Estimates for ideal, clean interfaces

| Compound | Method | Work of separation [J/m²] |
|---|---|---|
| film of chalcopyrite CuInTe2(001) on tetragonal MgF2(110) | ML-estimated r2SCAN+rVV10 | 0.4 |
| film of monoclinic NbAs2(20-1) on tetragonal ZrSiS(001) | ML-estimated r2SCAN+rVV10 | 0.9 |